# Surrogate-model predictions for materials that may not exist (not calculations)

With ML-r2SCAN meta-GGA, we obtain for La2NiGeO6 in P21/m a vibrational free energy (50 K) of 59.5 meV/atom.